Values estimated by a neural network.

With ML-r²SCAN, we obtain for Mg$_{0.35}$Al$_{0.33}$La$_{0.25}$Si$_{0.07}$O$_{x}$ glass (remark: a learned potential made the glass) a formation energy of -3.19 eV/atom.
Calculations on Ge–Si–Te glass (48 at.% Ge, 35 at.% Si and 17 at.% Te) with ML-r2SCAN+D3 (remark: a learned potential made the glass) yield a formation energy of -0.05 eV/atom.
With ML-r2SCAN+D3, we obtain for Ge–As–Sb–Te–S glass (13 at.% Ge, 25 at.% As, 15 at.% Sb, 27 at.% Te and 20 at.% S) (remark: a learned potential made the glass) a formation energy of -0.01 eV/atom.
Calculations on amorphous Ga58Al25Ta17 oxide with ML-r²SCAN (remark: a learned potential made the glass) yield a formation energy of -2.61 eV/atom.